Surrogate-model predictions for possibly hypothetical materials (not first-principles results).

[an ML model of a dielectric-dependent hybrid+SOC] LaYO3/LaInO3 interface grown on NdScO3(001) (remark: this method failed a lab check): valence band step from LaInO3 to LaYO3 = -0.22 eV
[an ML model of a dielectric-dependent hybrid+SOC] NaTaO3/KNb0.75Ta0.25O3 interface grown on CaHfO3(001) (remark: this method failed a lab check): valence band step from KTa0.25Nb0.75O3 to NaTaO3 = -0.17 eV